Machine-learning estimates, not calculations

formula & functional & remark & work of separation [J/m^2] \\
\hline
P-3m1 SrZn2P2(10-11) on P4/nmm BiOCl(001) & ML-predicted r2SCAN+rVV10 & - & 0.48 \\
hexagonal Co(10$\bar{1}$0)/NbSe$_{2}$(0001) junction & ML-predicted r2SCAN+rVV10 & - & 1.47 \\
I4/mmm In(001) on Pm-3m HoHg(110) & ML-predicted r2SCAN+rVV10 & - & 1.66 \\
KNbO$_{3}$(010)/CaZrO$_{3}$(100) junction & ML-predicted r2SCAN+rVV10 & - & 2.7 \\
Sr(001) on BaWO4(001) (scheelite structure) & ML-predicted r2SCAN+rVV10 & this method failed a lab check: a work of adhesion's change between two substrates & 0.79 \\
Tl(10$\bar{1}$1)/LaCu$_{2}$(10$\bar{1}$1) junction & ML-predicted r2SCAN+rVV10 & - & 1.5 \\
P63/mmc AuSn(10-11) on I4/mcm TiSb2(101) & ML-predicted r2SCAN+rVV10 & - & 1.35 \\
bcc W(111)/ScSi(010) junction & ML-predicted r2SCAN+rVV10 & - & 3.59 \\
R-3m NaHoS2(0001) on P63/mmc ScAl3C3(0001) & ML-predicted r2SCAN+rVV10 & - & 1.62 \\
TaON(111)/GdTaO$_{4}$(11$\bar{1}$) junction & ML-predicted r2SCAN+rVV10 & - & 2.37 \\
VB$_{2}$(10$\bar{1}$1)/Ti$_{2}$C(111) junction & ML-predicted r2SCAN+rVV10 & - & 4.92 \\
CoPt(100)/LuPd(111) junction & ML-predicted r2SCAN+rVV10 & - & 3.99 \\
LiPb(10$\bar{1}$1)/HfSiS(001) junction & ML-predicted r2SCAN+rVV10 & - & 0.93 \\
Hf$_{2}$S(10$\bar{1}$2)/HgF$_{2}$(111) junction & ML-predicted r2SCAN+rVV10 & this method failed a lab check: work of separation & 5.31 \\
Bi(0001) in contact with TiO$_{2}$(001) (anatase type) & ML-predicted r2SCAN+rVV10 & this method failed a lab check: a work of adhesion's change between two substrates & 0.34 \\
cubic GaN(110)/La$_{2}$Si$_{2}$O$_{7}$(011) junction & ML-predicted r2SCAN+rVV10 & - & 0.99 \\
Fm-3m LaSb(100) on Fm-3m Au(100) & ML-predicted r2SCAN+rVV10 & - & 1.79 \\
AgInSe$_{2}$(110)/TiS$_{2}$(0001) junction & ML-predicted r2SCAN+rVV10 & - & 0.25 \\
Mo(110)/MgO$_{2}$H$_{2}$(0001) junction & ML-predicted r2SCAN+rVV10 & this method failed a lab check: work of separation & 0.44 \\
CdBr$_{2}$(0001)/Al$_{4}$C$_{3}$(0001) junction & ML-predicted r2SCAN+rVV10 & - & 0.28 \\
Pm-3m YbHg(110) on Fm-3m Ir(110) & ML-predicted r2SCAN+rVV10 & - & 3.47 \\
orthorhombic BiVO$_{4}$(010)/CaWO$_{4}$(001) junction & ML-predicted r2SCAN+rVV10 & - & 1.32 \\
PrN(100)/SrHfO$_{3}$(010) junction & ML-predicted r2SCAN+rVV10 & - & 1.42 \\
Ti$_{3}$O(10$\bar{1}$1)/Li(110) junction & ML-predicted r2SCAN+rVV10 & - & 1.73 \\